Approximate values: calculated results with some random noise added.

Within approximate HSE06 hybrid DFT, the 3D migration energy barrier Em for migration of the N interstitial in tetragonal TiO2 (titanium oxide) (P42/mnm, no. 136, rutile, +3 charge state) comes to 1.31 eV.
The value we adopt for the approximate r2SCAN meta-GGA (1-/3-) CTL above the VBM of the Al_Y–Va_Y center in cubic Y2O3 (remark: the host may rearrange around Al_Y–v_Y(-1)) is about 2.03 eV.
[approximate HSE06 hybrid DFT] The metastable (1-/2-) CTL below the CBM for N on O's site next to N on O's site in rhombohedral LaAlO3 (R-3c) is about 2.61 eV.
Turning to the F_O–Y_Zr center in monoclinic ordered Hf0.5Zr0.5O2 (Pc, no. 7, alloy in an ordered configuration), the approximate HSE06 hybrid DFT (0/2-) CTL above the VBM amounts to 5.21 eV.
When the Cu interstitial at the interface between Si0.5Ge0.5 and the Si(001) substrate (1.69×10¹⁴/cm²) (remark: another sort of site lies lower; the alloy is an ordered stand-in) is treated with approximate r2SCAN meta-GGA, the impurity energy in bulk Si0.5Ge0.5 relative to bulk silicon is about 0.29 eV.
The value we adopt for the approximate HSE06 hybrid DFT (0/2-) CTL above the VBM of the La_Hf–H_i center in ferroelectric orthorhombic HfO2 is 4.11 eV.
Within the approximate r2SCAN meta-GGA approximation, the energy at the As site in bulk GaAs relative to the main interface site for Sb replacing As or P at the interface of In0.5Ga0.5P grown on GaAs(001) (1.56×10¹⁴/cm²) takes the value -0.02 eV.
Property: (1-/2-) CTL above the VBM; system: the Nb_Zr–Va_O center in baddeleyite (ZrO2); approximate PBE0 value: about 6.1 eV.
In the case of the Co Σ11(113) grain boundary with P substituted at the tight site, the segregation energy normalised per defect from approximate LDA (VASP, mesh ang: 32) is 0.29 eV.
The table lists the approximate r2SCAN meta-GGA GB segregation free energy for Au in Ag at 750 K as about -0.15 eV.
